These calculated values have been blurred a little, so none is exact.

Q: What is the approximate hybrid DFT (HSE06) transition level above valence band (+3/+1) for a defect pair of a C dopant on an O site and an interstitial Cu atom (C_O–Cu_i) in alpha-alumina (R-3c) (remark: the host may rearrange around C_O–Cu_i(+3); a level of C_O–Cu_i may be missing)? A: 2.05 eV.
As for interstitial Mg diffusion in rutile germanium dioxide (P4_2/mnm, +2 charge state), the migration barrier (along [0 0 1]) with approximate DFT (r2SCAN) comes out at 0.52 eV.
For diffusion of the Ga_W-V_W complex in bcc tungsten (Im-3m), the migration barrier (in all three dimensions) at the approximate DFT (r2SCAN) level of theory is about 1.99 eV.
The value we adopt for the approximate DFT (r2SCAN) segregation energy (from the interior of GaN) of the fluorine interstitial at the interface between Al0.25Ga0.75N and the GaN(0001) substrate (2.85×10¹⁴ atoms/cm²) is -0.15 eV.
When La on Zr's site next to a vacancy of O in monoclinic ZrO2 (P21/c) is treated with approximate DFT (r2SCAN), the lowest energy found relative to the nearest pair (charge +1, 4.57 Å apart) is about 0.75 eV.
With the approximate hybrid DFT (HSE06) functional, the binding energy (positive if they attract) (Fe_Ga(0) + Li_Ga(-1) → Fe_Ga–Li_Ga(-1)) for Fe on Ga's site next to Li on Ga's site in wurtzite GaN (P63mc) works out to about 0.12 eV.
The electron barrier from the lower sheet into the upper that approximate r2SCAN+rVV10 with HSE06 band edges assigns to monolayer PbFI stacked on monolayer HfSe2 is 0.6 eV.
Approximate hybrid DFT (HSE06) | a defect pair of a B dopant on a Ga site and a Zn dopant on a Ga site (BGa–ZnGa) in wurtzite gallium nitride | transition level above valence band (0/-1) | 0.6 eV
Approximate r2SCAN+rVV10 with HSE06 band edges hole barrier for P21212 Pd7Se4(010) on P42/mnm TiO2(101) (remark: this method failed a lab check: a barrier's change between two metals on one substrate): 2.56 eV.
The hole barrier from the lower sheet into the upper for monolayer HfNBr stacked on monolayer PtSe2 (remark: this method failed a lab check: barrier for holes), according to approximate r2SCAN+rVV10 with HSE06 band edges, is 1.04 eV.
Next is Si0.5Ge0.5 on (110) Si with Mg substitution for either Ge or Si at the interface (1.19×10¹⁴ atoms/cm²) (remark: another sort of site lies lower; the alloy is an ordered stand-in), where approximate hybrid DFT (HSE06) puts the segregation energy (from the interior of Si0.5Ge0.5) at about 0.13 eV.
Question: For ZnS0.3125Se0.6875/Cd0.125Mg0.875S on Zn0.625Cd0.375S(001), what is the hole barrier from the first layer into the second in approximate HSE06 with spin–orbit coupling? Answer: 1.19 eV.
The segregation energy (from the interior of GaP) for the F interstitial at the interface between GaP and the Si(001) substrate (0.84×10¹⁴ atoms/cm²), according to approximate DFT (r2SCAN), is about -0.24 eV.
For In on Ga's site next to a vacancy of N in wurtzite GaN (P63mc), the binding energy (positive if they attract) (In_Ga(0) + v_N(+1) → In_Ga–v_N(+1)) expected from approximate DFT (r2SCAN) is 0.95 eV.
